Estimates, from a fitted model

Columns: ML-estimated ionisation energy [eV]; ML-estimated heat conductivity [W/m·K]; ML-estimated electronic dielectric constant; ML-estimated highest phonon frequency [cm⁻¹]; ML-estimated Young's modulus [gigapascals]
TcC2Br6: 6.59 1.7 4.09 901 13
ordered MgTe0.75S0.25: 6.49 3.4 4.75 323 37
copper lithium tin sulfide Cu1.9Li0.1SnS3: 5.51 1.9 9.2 398 66
Ge2KP3: 4.18 5.9 8.2 421 50
CoS3Te: 5.50 2.9 12.1 412 90
ZrO1.5Se0.5: 6.71 5.7 6.0 611 180
aluminum platinum chloride Al2PtCl8: 8.04 1.2 2.93 526 16
cadmium nitride: 4.94 6.5 10.4 470 110
Br3CGeNO6: 8.21 1.4 2.96 2157 15
indium gallium antimonide In0.8Ga0.2Sb: 4.81 5.8 15.1 204 59
ZrS1.36Se0.64: 6.61 6.1 8.4 326 62
europium barium oxide Eu0.9Ba0.1O: 2.67 1.9 7.0 279 130
CH6NOsI2.7Br0.3: 5.61 1.3 4.00 2680 16
F5H8Na2Ti: 6.99 1.8 2.10 2110 32
dysprosium sesquiselenide: 6.05 1.5 8.0 210 80
CClCuS: 6.03 1.5 4.50 1280 34
BrH4N5O2Si6: 6.95 5.9 3.10 2310 66
Er2ZnS3Se: 6.35 2.3 5.6 334 77
cesium potassium lutetium nitride CsK2Lu2N3: 1.76 2.4 5.0 555 59
P4SbScZn6: 5.09 2.6 13.1 336 100
MgS6Sb2Zn2: 6.05 0.9 7.2 381 52
GeNiS3: 6.40 5.1 7.3 443 61
H6OS3SeSn: 6.24 1.2 3.85 2543 18
ZnCSN: 6.98 2.5 3.83 2043 36
Hf0.99Zr0.01GeO4: 8.14 6.8 4.20 807 270
Cs8Zn5GaSb7: 2.86 0.78 8.1 220 29
ZrS1.11Se0.89: 6.56 6.5 8.8 320 60